Throughout this document, values are a machine-learned model's estimates of what the named functional would produce, not calculations or measurements. Some random noise has been added.

At the ML-predicted DFT-r2SCAN level, the dopant segregation energy for Se substituting for Ge at an interface site in the Fe/Ge(110) stack (remark: an idealized interface) is about -2.6 eV.
According to ML-predicted DFT-r2SCAN, the interfacial dopant segregation energy for the C-on-Si substitution sitting between the VPt₂ film and the Si(110) surface (remark: an idealized interface) equals -0.73 eV.
In the ML-predicted DFT-r2SCAN description of the Ni interstitial at the boundary between SiGe(100) and a film of YAs (remark: an idealized interface), the interface segregation energy (referenced to the dopant inside the semiconductor, negative if the best interface site attracts it) is -1.80 eV.
Within ML-predicted DFT-r2SCAN, the segregation energy per dopant atom for one B atom in an interstitial position sitting between the ScGe film and the Ge(111) surface (remark: an idealized interface) comes to about -2.8 eV.
For reference, the ML-predicted DFT-r2SCAN dopant segregation energy for one Cl atom in an interstitial position at the boundary between Si(100) and a film of Ta₂AlC (MAX phase) (remark: an idealized interface) is about -2.9 eV.
For reference, the ML-predicted DFT-r2SCAN minimum segregation energy (interface minus semiconductor interior, at the most favourable site) for AlO₁.₂₉N₀.₁₄ on Si(100) with one N atom in an interstitial position at the interface (remark: an idealized interface; a learned potential made the glass) is -1.35 eV.
The ML-predicted DFT-r2SCAN segregation energy (minimum dopant energy over interface sites minus its energy within the semiconductor) for Mg on a host lattice site at an interface site in the HfMo₂/Si(110) stack (remark: an idealized interface) is -4.3 eV.
The ML-predicted DFT-r2SCAN functional places the segregation energy (final minus initial energy as the dopant leaves the semiconductor interior for the best interface site) for the Au_i defect placed at the LaGe (relaxed from COD 7222537)-on-Si(100) interface (remark: an idealized interface) at -2.6 eV.
The predicted segregation energy (energy change on moving the dopant from inside the semiconductor to its most stable interface site) for Ni at an interstitial site where V₂B₃ meets Si(100) (remark: an idealized interface), using ML-predicted DFT-r2SCAN, is about -2.1 eV.
The ML-predicted DFT-r2SCAN data give the interfacial segregation energy for a single Au interstitial at the Si(111) face beneath a layer of Mg (remark: an idealized interface) as -3.06 eV.
This section concerns the La₅Si₃ (relaxed from COD 1531377)/Si(100) interface with Al at a site normally held by Si (remark: an idealized interface), whose dopant segregation energy (best interface site relative to the semiconductor interior, negative if the interface is preferred) in ML-predicted DFT-r2SCAN is about -0.71 eV.
If you need the segregation energy (minimum dopant energy over interface sites minus its energy within the semiconductor) for the W interstitial at the Ru/Ge(100) interface (remark: an idealized interface), ML-predicted DFT-r2SCAN gives -3.6 eV.
ML-predicted DFT-r2SCAN dopant segregation energy (best interface site relative to the semiconductor interior, negative if the interface is preferred) for a single Bi atom replacing Si at the interface of TaIr₃ on Si(110) (remark: an idealized interface): -1.50 eV.
The ML-predicted DFT-r2SCAN result for the interfacial segregation energy of a single W interstitial at the buried interface of YH₂-covered Si(100) (remark: an idealized interface) is -2.3 eV.
The ML-predicted DFT-r2SCAN functional places the interfacial segregation energy (energy at the preferred interface site, taking the semiconductor interior as zero) for Ti₂Pd on Si(110) with the Sn_Si substitutional defect at the interface (remark: an idealized interface) at about -0.7 eV.
The ML-predicted DFT-r2SCAN value of the segregation energy (best interface site versus semiconductor bulk, negative values favour pile-up) for a substitutional B atom at the Si(110) face beneath a layer of Sc₂Pt (relaxed from COD 2106085) (remark: an idealized interface) is about -0.9 eV.
The table lists the ML-predicted DFT-r2SCAN segregation energy (best interface site versus semiconductor bulk, negative values favour pile-up) for an interface between Os and Ge(111) containing P substituting for Ge (remark: an idealized interface) as -1.2 eV.
